Surrogate-model predictions

{"formula": "wurtzite CuI(112̄0)/Rb₂PtCl₆(100) stack", "xc": "ML-estimated r²SCAN+rVV10", "ideal work of separation (W_sep) [J/m^2]": 0.18}
{"formula": "YBO₃(100)/InGaSb₂(100) [zincblende (110)] stack", "xc": "ML-estimated r²SCAN+rVV10", "ideal work of separation (W_sep) [J/m^2]": 0.91}
{"formula": "Fm-3m Co2MnGe(111) on Pnma BaCl2(100)", "xc": "ML-estimated r²SCAN+rVV10", "remark": "this method failed a lab check: work of separation", "ideal work of separation (W_sep) [J/m^2]": 0.84}
{"formula": "HoMg(110)/Rb₃AuO(100) stack", "xc": "ML-estimated r²SCAN+rVV10", "remark": "this method failed a lab check: work of separation", "ideal work of separation (W_sep) [J/m^2]": 1.24}
{"formula": "V₈N(100)/Bi₄Se₃(0001) stack", "xc": "ML-estimated r²SCAN+rVV10", "ideal work of separation (W_sep) [J/m^2]": 3.06}
{"formula": "ZrB₂(112̄0)/MnPt(001) stack", "xc": "ML-estimated r²SCAN+rVV10", "ideal work of separation (W_sep) [J/m^2]": 3.85}
{"formula": "HoMg(110)/trigonal SiO₂(101̄0) stack", "xc": "ML-estimated r²SCAN+rVV10", "remark": "this method failed a lab check: work of separation", "ideal work of separation (W_sep) [J/m^2]": 3.4}
{"formula": "Fd-3m Si(111) on Fm-3m Rb2PtCl6(111)", "xc": "ML-estimated r²SCAN+rVV10", "ideal work of separation (W_sep) [J/m^2]": 1.15}
{"formula": "Pt(111)/cubic CdS(110) stack", "xc": "ML-estimated r²SCAN+rVV10", "remark": "this method failed a lab check: work of separation", "ideal work of separation (W_sep) [J/m^2]": 1.66}
{"formula": "Os(0001) on WSi-ended W5Si3(110) (W5Si3 structure)", "xc": "ML-estimated r²SCAN+rVV10", "remark": "this method has passed no lab check, and failed one on pairs that react", "separation work [J/m^2]": 5.08}
{"formula": "In(101)/BaTe₃(100) stack", "xc": "ML-estimated r²SCAN+rVV10", "remark": "this method failed a lab check: work of separation", "ideal work of separation (W_sep) [J/m^2]": 0.93}
{"formula": "trigonal Pr₂O₃(0001)/TeO₂(110) stack", "xc": "ML-estimated r²SCAN+rVV10", "ideal work of separation (W_sep) [J/m^2]": 1.27}
{"formula": "ZrTe(101̄0)/Pb₂OClF(111) stack", "xc": "ML-estimated r²SCAN+rVV10", "remark": "this method failed a lab check: work of separation", "ideal work of separation (W_sep) [J/m^2]": 0.29}
{"formula": "Tm(0001)/SnSe(111) (Cmcm) stack", "xc": "ML-estimated r²SCAN+rVV10", "remark": "this method failed a lab check: work of separation", "ideal work of separation (W_sep) [J/m^2]": 2.59}
{"formula": "Ti₃AlC(111)/Ta₂N(0001) stack", "xc": "ML-estimated r²SCAN+rVV10", "ideal work of separation (W_sep) [J/m^2]": 6.05}
{"formula": "Ta₂C(0001) (anti-CdI2 type)/V(110) interface", "xc": "ML-estimated r²SCAN+rVV10", "remark": "this method has passed no lab check, and failed one on pairs that react", "separation work [J/m^2]": 5.55}